formula, symmetry, system, method, remark, result
HfPtSe, "P4/nmm, tetragonal", -, ML-r2SCAN+rVV10, -, G-modulus 36.9 GPa
MoCoGa, "F-43m, cubic", -, ML-r²SCAN, -, hole mass 0.69 m0
Mn3Cu2Be11, "Pm-3m, cubic", -, ML-r²SCAN, -, estimated E_gap 0.00 eV
Hg2SiTe3, "Cc, monoclinic", -, ML-r2SCAN+rVV10, without LO-TO splitting, highest optical phonon frequency at Γ 394 cm^-1
a-Hf23Zr6.4Sr6O64.7, -, -, ML-r2SCAN+rVV10, a learned potential made the glass, E-modulus 123 GPa
KLu4Si8SbON16, "R-3m, rhombohedral", -, ML-r²SCAN, -, estimated E_gap 2.39 eV
SrNdAlO4 (110) surface, "I4mm, tetragonal", -, ML-r²SCAN, -, surface energy per unit area 1.44 J m-2
Sr0.5Ca0.5TiO3/AgNbO3 heterostructure on a (001) La0.5Y0.5ScO3 substrate, -, -, an ML model of a dielectric-dependent hybrid with spin–orbit coupling, this method failed a lab check, conduction band step from the first layer to the second layer -0.67 eV
La3CuGeS7, "P63, hexagonal", Co_Cu, ML-r2SCAN with HSE06 band edges, further charges may be stable, (0/1+) charge transition level above the VBM 1.59 eV
"a-HfO2/crystalline TiHfN2 interface, interfacial oxygen 4.5 nm⁻²", -, -, ML-r²SCAN, a learned potential made the glass, unrelaxed interfacial separation energy per unit area 5.09 J m-2
C2/m CuAl(11-2) on R-3c LaAlO3(10-14), -, -, ML-r2SCAN+rVV10 with HSE06 band edges, this method failed a lab check, n-type Schottky barrier 1.07 eV
tantalum, "Im-3m, cubic", dilute limit of Se doping, ML-r²SCAN, -, enthalpy of dissolution of the solute from its elemental form 0.08 eV
a-Al16.7Ta11.9Si5.5O65.9, -, -, ML-r²SCAN, a learned potential made the glass, energy of formation (E_form) -3.02 eV per atom
TiAl in contact with Ge (100), -, -, ML-r2SCAN with HSE06 band edges, this method failed a lab check, n-type Schottky barrier 0.43 eV
WC in contact with GaP (100), -, -, ML-r²SCAN, -, interfacial energy 2.39 J m-2
Zn0.25Cd0.5Mg0.25S/HgMgS (18.75% Hg) heterostructure on a (001) ZnSe substrate, -, -, ML-HSE06 with spin–orbit coupling, this method failed a lab check, conduction band step from the first layer to the second layer 0.10 eV